According to ML-r2SCAN meta-GGA, CrBaIO6 (space group P312, trigonal) (remark: without LO-TO splitting) has a highest-frequency Γ mode without LO–TO splitting of 697 1/cm.
At the ML-r2SCAN+rVV10 level, BeAg2SiS4 (space group I-4, tetragonal) (remark: without LO-TO splitting) shows a highest-frequency Γ mode without LO–TO splitting of 563 1/cm.
At the ML-r2SCAN meta-GGA level, Sr2HgRhO6 (space group P21/c) (remark: without LO-TO splitting) shows a highest-frequency Γ mode without LO–TO splitting of 642 1/cm.
According to ML-r2SCAN meta-GGA, Ag5Sn (space group R32) (remark: without LO-TO splitting) has a highest-frequency Γ mode without LO–TO splitting of 149 1/cm.